Surrogate-model predictions (not calculations).

[ML-r2SCAN+rVV10] amorphous Al-N-B (32 at.% N and 4 at.% B, balance Al, 2.596 g/cc) (remark: a learned potential made the glass): per-atom formation energy = -0.70 eV/atom
[ML-r²SCAN] NiCu2SiO5 (P-1): formation energy = -1.58 eV/atom
[ML-r2SCAN with HSE06 band edges] YCuS2 (yttrium copper sulfide) (P63/mmc), Cu_i defect (remark: further charges may be stable): ε(+1/0) − Ev = 2.39 eV
[ML-r2SCAN+U] VSc8Si7O28 (Cm), V and Sc on each other's sites, charge: 0: site-exchange energy for two neighboring atoms = 1.34 eV
[ML-r²SCAN] Co-B-Fe glass (9 at.% B and 3 at.% Fe, balance Co) (remark: a learned potential made the glass): mass density = 8.64 g/cm3
[ML-r²SCAN] Th7Hf3O20 (thorium hafnium oxide) (P-1), (001) surface plane: valence band maximum below the vacuum level = 6.04 eV
[ML-r²SCAN] intermetallic LiTb2Ni2 (P4/mbm) (remark: 4f levels left out): predicted band gap Eg = 0.00 eV
[ML-r²SCAN] Cs6K12Co2Au3O7 (P1): predicted band gap Eg = 0.00 eV